# Values estimated by a neural network for materials that may not exist (not simulated directly)

Formula  Functional  Remark  Interfacial cleavage energy [J/m^2]
CoAl(110) coating on tetragonal zirconia-structured ZrO$_{2}$(101)  ML-r2SCAN+rVV10  this method failed a lab check  1.35
Fe(110) coating on N-terminated MoN(11$\bar{2}$0)  ML-r2SCAN+rVV10  this method failed a lab check  3.04
In(101) coating on quartz-structured GeO$_{2}$(0001)  ML-r2SCAN+rVV10  this method failed a lab check  0.31
La(001) coating on ε-TaN-structured TaN(11$\bar{2}$0)  ML-r2SCAN+rVV10  this method failed a lab check  2.58
K(110) coating on LiNbO$_{3}$(11$\bar{2}$0)  ML-r2SCAN+rVV10  this method failed a lab check  0.71
Al(111) coating on NbO(110)  ML-r2SCAN+rVV10  this method failed a lab check  2.69
Ru(0001) coating on K-terminated KMgF$_{3}$(001)  ML-r2SCAN+rVV10  this method failed a lab check  0.33
In(101) coating on BAs(110)  ML-r2SCAN+rVV10  this method failed a lab check  1.09
CoAl(110) coating on graphite-structured C(0001)  ML-r2SCAN+rVV10  this method failed a lab check  0.39
AgMg(110) coating on B$_{2}$O$_{3}$(01$\bar{1}$1)  ML-r2SCAN+rVV10  this method failed a lab check  0.34
Pb(001) coating on LaB$_{6}$(111)  ML-r2SCAN+rVV10  this method failed a lab check  0.73
Ru(0001) on NaF(001) (rock salt structure)  ML-r2SCAN+rVV10  this method failed a lab check  0.44
Ag(111) coating on TaB(101)  ML-r2SCAN+rVV10  this method failed a lab check  2.48
Au(001) coating on B$_{2}$O$_{3}$(01$\bar{1}$1)  ML-r2SCAN+rVV10  this method failed a lab check  0.34
Pd(111) coating on CuAlO$_{2}$(01$\bar{1}$2)  ML-r2SCAN+rVV10  this method failed a lab check  1.38
Tl(0001) on W2B(101) (CuAl2 structure)  ML-r2SCAN+rVV10  this method failed a lab check  2.15
Ba(110) coating on Sr-terminated SrZrO$_{3}$(010)  ML-r2SCAN+rVV10  this method failed a lab check  0.87
Ag(001) on W2C(101) (ζ-Fe2N structure)  ML-r2SCAN+rVV10  this method failed a lab check  2.55
Zn(0001) coating on Mo$_{2}$B(101)  ML-r2SCAN+rVV10  this method failed a lab check  3.14
Ga(010) on Ta2Si(112) (CuAl2 structure)  ML-r2SCAN+rVV10  this method failed a lab check  2.94
Co(0001) coating on LiTaO$_{3}$(11$\bar{2}$0)  ML-r2SCAN+rVV10  this method failed a lab check  1.48
Sn(100) coating on IrO$_{2}$(100)  ML-r2SCAN+rVV10  this method failed a lab check  2.37
Sr(001) on B2O3(01−11) (trigonal boria structure)  ML-r2SCAN+rVV10  this method failed a lab check  0.62
AgMg(110) on Ta-ended Ta2N(10−11) (ε-Fe2N structure)  ML-r2SCAN+rVV10  this method failed a lab check  3.02
Ba(110) coating on ZnTiO$_{3}$(0001)  ML-r2SCAN+rVV10  this method failed a lab check  2.00
Ir(111) coating on Mo$_{2}$C(101)  ML-r2SCAN+rVV10  this method failed a lab check  4.45
Pt$_{3}$Sn(111) coating on Al$_{2}$SiO$_{5}$(101)  ML-r2SCAN+rVV10  this method failed a lab check  0.76
Tl(0001) on Hf-ended SrHfO3(101) (orthorhombic perovskite structure)  ML-r2SCAN+rVV10  this method failed a lab check  0.66
Zn(0001) coating on Ti-terminated Ti$_{2}$SC(0001)  ML-r2SCAN+rVV10  this method failed a lab check  3.41
Al(111) coating on PbF$_{2}$(111)  ML-r2SCAN+rVV10  this method failed a lab check  0.68
Ta(110) coating on Ca-terminated CaSnO$_{3}$(010)  ML-r2SCAN+rVV10  this method failed a lab check  1.66